{"formula": "InGaTeS2", "sg": "Cmc21", "case": "S antisite on the Te site (S(Te))", "xc": "ML-DFT-HSE06", "remark": "further charges may be stable", "E(0/-1) - E_VBM [eV]": 2.06}
{"formula": "KCuMgTe2", "sg": "P3m1", "case": "Mg-site vacancy (V(Mg))", "xc": "ML-r2SCAN with HSE06 band edges", "remark": "further charges may be stable", "E(0/-1) - E_VBM [eV]": 0.12}
{"formula": "BeGeAsP", "sg": "I212121", "case": "Ti on As's site", "xc": "ML-DFT-HSE06", "remark": "further charges may be stable", "E(0/-1) - E_VBM [eV]": 0.65}
{"formula": "BaGa4Ge3O12", "sg": "P-1", "case": "Ba antisite on the Ga site (Ba(Ga))", "xc": "ML-r2SCAN+rVV10 with HSE06 band edges", "remark": "further charges may be stable", "E(0/-1) - E_VBM [eV]": 1.53}
{"formula": "CdP2", "sg": "Pna21", "case": "O incorporated on the P sublattice (O(P))", "xc": "ML-DD-RSH-CAM", "remark": "further charges may be stable", "E(0/-1) - E_VBM [eV]": 1.20}
{"formula": "Ba3SnS4", "sg": "R3m", "case": "Ni incorporated on the Ba sublattice (Ni(Ba))", "xc": "ML-r2SCAN+rVV10 with HSE06 band edges", "remark": "further charges may be stable", "E(0/-1) - E_VBM [eV]": 0.98}
{"formula": "ZnBe7O8", "sg": "Cmc21", "case": "Li incorporated on the Be sublattice (Li(Be))", "xc": "ML-DD-RSH-CAM", "remark": "further charges may be stable", "E(0/-1) - E_VBM [eV]": 2.14}
{"formula": "La3YO6", "sg": "Ia-3", "case": "Cl incorporated on the O sublattice (Cl(O))", "xc": "ML-DFT-HSE06", "remark": "further charges may be stable", "E(0/-1) - E_VBM [eV]": 4.57}
{"formula": "In2SeS2", "sg": "R-3m", "case": "S-site vacancy (V(S))", "xc": "ML-r2SCAN+rVV10 with HSE06 band edges", "remark": "further charges may be stable", "E(0/-1) - E_VBM [eV]": 1.39}
{"formula": "ordered Sc0.25Al0.75N", "sg": "Cm", "case": "Mg incorporated on the Sc sublattice (Mg(Sc))", "xc": "ML-DD-RSH-CAM", "remark": "further charges may be stable", "E(0/-1) - E_VBM [eV]": 1.43}
{"formula": "LiSmSe₂", "sg": "R3̄m", "case": "selenium on the samarium site", "xc": "ML-DFT-HSE06", "remark": "further charges may be stable; 4f levels left out", "E(0/-1) - E_VBM [eV]": 1.14}
{"formula": "AgGeAsS", "sg": "R3m", "case": "Ag-site vacancy (V(Ag))", "xc": "ML-r2SCAN with HSE06 band edges", "remark": "further charges may be stable", "E(0/-1) - E_VBM [eV]": 0.06}
{"formula": "In6Zn3Sn3Se4S8", "sg": "P1", "case": "N incorporated on the S sublattice (N(S))", "xc": "ML-r2SCAN with HSE06 band edges", "remark": "further charges may be stable", "E(0/-1) - E_VBM [eV]": 0.05}
{"formula": "Rb6H4Se", "sg": "Cmcm", "case": "Se vacancy", "xc": "ML-DFT-HSE06", "remark": "further charges may be stable", "E(0/-1) - E_VBM [eV]": 3.66}
{"formula": "Lu2TiS5", "sg": "C2/m", "case": "Ti antisite on the Lu site (Ti(Lu))", "xc": "ML-DFT-HSE06", "remark": "further charges may be stable", "E(0/-1) - E_VBM [eV]": 1.65}
{"formula": "Ag2In2Se3S", "sg": "C2", "case": "As incorporated on the S sublattice (As(S))", "xc": "ML-DFT-HSE06", "remark": "further charges may be stable", "E(0/-1) - E_VBM [eV]": 0.77}
{"formula": "Sr3WN4", "sg": "Pmn21", "case": "C incorporated on the N sublattice (C(N))", "xc": "ML-DFT-HSE06", "remark": "further charges may be stable", "E(0/-1) - E_VBM [eV]": 1.51}
{"formula": "Al2InGaSeS4", "sg": "P-3m1", "case": "S on Se's site", "xc": "ML-r2SCAN+rVV10 with HSE06 band edges", "remark": "further charges may be stable", "E(0/-1) - E_VBM [eV]": 2.14}
{"formula": "CHCuN7", "sg": "P212121", "case": "N interstitial (N(i))", "xc": "ML-DFT-HSE06", "remark": "further charges may be stable", "E(0/-1) - E_VBM [eV]": 2.08}
{"formula": "NaZnPO4", "sg": "P21/c", "case": "Na on Zn's site", "xc": "ML-DD-RSH-CAM", "remark": "further charges may be stable", "E(0/-1) - E_VBM [eV]": 2.97}
{"formula": "AgCdAlTe3", "sg": "Cm", "case": "Ag-site vacancy (V(Ag))", "xc": "ML-r2SCAN+rVV10 with HSE06 band edges", "remark": "further charges may be stable", "E(0/-1) - E_VBM [eV]": 0.06}
{"formula": "Cs3As4P3", "sg": "R3", "case": "Cs antisite on the P site (Cs(P))", "xc": "ML-DFT-HSE06", "remark": "further charges may be stable", "E(0/-1) - E_VBM [eV]": 1.07}
{"formula": "Li3NbS4", "sg": "P-43m", "case": "S interstitial (S(i))", "xc": "ML-DFT-HSE06", "remark": "further charges may be stable", "E(0/-1) - E_VBM [eV]": 3.23}
{"formula": "Sr2GaAlSe5", "sg": "Cmc21", "case": "Mg incorporated on the Al sublattice (Mg(Al))", "xc": "ML-r2SCAN+rVV10 with HSE06 band edges", "remark": "further charges may be stable", "E(0/-1) - E_VBM [eV]": 0.38}
{"formula": "MgAs4", "sg": "P41212", "case": "C incorporated on the As sublattice (C(As))", "xc": "ML-DFT-HSE06", "remark": "further charges may be stable", "E(0/-1) - E_VBM [eV]": 0.49}
{"formula": "La2TiO5", "sg": "Pnma", "case": "N on O's site", "xc": "ML-DFT-HSE06", "remark": "further charges may be stable", "E(0/-1) - E_VBM [eV]": 2.02}
{"formula": "cuprite Cu2O", "case": "Cl incorporated on the O sublattice (Cl(O))", "xc": "ML-DFT-HSE06", "remark": "further charges may be stable", "E(0/-1) - E_VBM [eV]": 1.22}
{"formula": "ordered BaSe0.8S0.2", "sg": "Immm", "case": "La incorporated on the Ba sublattice (La(Ba))", "xc": "ML-r2SCAN+rVV10 with HSE06 band edges", "remark": "further charges may be stable", "E(0/-1) - E_VBM [eV]": 3.05}
{"formula": "Sr3P4", "sg": "Fdd2", "case": "Si on P's site", "xc": "ML-r2SCAN+rVV10 with HSE06 band edges", "remark": "further charges may be stable", "E(0/-1) - E_VBM [eV]": 0.83}
{"formula": "In6Ga4Te5Se10", "sg": "I41md", "case": "Sb incorporated on the Te sublattice (Sb(Te))", "xc": "ML-DFT-HSE06", "remark": "further charges may be stable", "E(0/-1) - E_VBM [eV]": 0.86}
{"formula": "scheelite-type NaLaW2O8", "sg": "I-4", "case": "N incorporated on the O sublattice (N(O))", "xc": "ML-DFT-HSE06", "remark": "further charges may be stable", "E(0/-1) - E_VBM [eV]": 2.28}
{"formula": "CaSiN2", "sg": "Pbca", "case": "Li incorporated on the Ca sublattice (Li(Ca))", "xc": "ML-DFT-HSE06", "remark": "further charges may be stable", "E(0/-1) - E_VBM [eV]": 0.34}